A fitted model's guesses (not first-principles results)

With ML-HSE06 with spin-orbit coupling where it matters, over all directions, we obtain for Ba<sub>2</sub>RaTi<sub>3</sub>O<sub>9</sub> in Immm a m<sub>e</sub>* of 0.81 m₀.
With ML-r²SCAN, we obtain for Ta<sub>10</sub>V<sub>10</sub>Cr<sub>6</sub>Ga<sub>5</sub> in P1 an estimated VBM–CBM gap of 0.00 eV.
With ML-r²SCAN, we obtain for Sc<sub>5</sub>In<sub>2</sub>Zn in I4/mmm a bulk modulus K of 70 GPa.
Calculations on Al<sub>3</sub>CrN<sub>4</sub> in Pm-3m with ML-r²SCAN yield an average linear thermal expansivity at room temperature of 6.1 10⁻⁶/K.
With ML-r²SCAN, we obtain for the a-SiO<sub>2</sub>/a-HfO<sub>2</sub> heterostructure with a ternary oxide interlayer of 50 cation% Hg and 50 cation% Eu (remark: a learned potential made the glass; this method failed a lab check; the HfO2 is largely crystalline) a ΔV<sub>T</sub> of -0.709 V.
Calculations on CaTiNi<sub>2</sub>Bi<sub>2</sub> in I-42d (temperature: 300 K) with ML-r²SCAN yield a κ<sub>L</sub> (isotopically pure) of 4.8 W/(m·K).
With ML-r²SCAN, we obtain for Zr<sub>2</sub>CuAs in Amm2 a Drude plasma energy ħΩ_p of 3.79 eV.
Calculations on non-crystalline Ge<sub>32</sub>Te<sub>26</sub>Se<sub>42</sub> (at.%) with ML-r²SCAN+rVV10 (remark: a learned potential made the glass) yield a Young's modulus E of 18.3 GPa.
With ML-HSE, we obtain for Sn on Bi's site in Bi2Ge3O9 in P63/m (remark: further charges may be stable) an E(0/1-) - E<sub>VBM</sub> of 2.21 eV.
Calculations on the Na<sub>3</sub>Os<sub>2</sub>Sb<sub>5</sub> (01-12) surface in R-3m with ML-GGA-PBEsol yield a work function Φ of 3.67 eV.
With ML-r²SCAN with HSE06 band edges, we obtain for an O vacancy defect (VO) in orthorhombic Lu<sub>2</sub>Mo<sub>3</sub>O<sub>12</sub> (remark: further charges may be stable) an E(1+/0) - E<sub>VBM</sub> of 4.14 eV.
Calculations on amorphous SiO2/HfO2 with an oxide layer of 50% Gd and 50% Lu with ML-r²SCAN (remark: a learned potential made the glass; this method failed a lab check; the HfO2 is largely crystalline) yield a ΔV<sub>T</sub> of -0.345 V.